| Formula | Theory | Remark | Threshold-voltage change (ΔVTH) [V] |
|---|---|---|---|
| a-SiO2/a-HfO2 interface with Be–Bi oxide interlayer (cation ratio 75:25) | ML-r²SCAN | a learned potential made the glass; this method failed a lab check; the HfO2 is largely crystalline | -0.178 |
| a-SiO2/a-HfO2 interface with C–Lu oxide interlayer (cation ratio 75:25) | ML-r²SCAN | a learned potential made the glass; this method failed a lab check; the HfO2 is largely crystalline | -0.460 |
| a-SiO2/a-HfO2 interface with Mg–Sn oxide interlayer (cation ratio 50:50) | ML-r²SCAN | a learned potential made the glass; this method failed a lab check; the HfO2 is largely crystalline | -0.164 |
| a-SiO2/a-HfO2 interface with Bi–Mg oxide interlayer (cation ratio 50:50) | ML-r²SCAN | a learned potential made the glass; this method failed a lab check; the HfO2 is largely crystalline | -0.590 |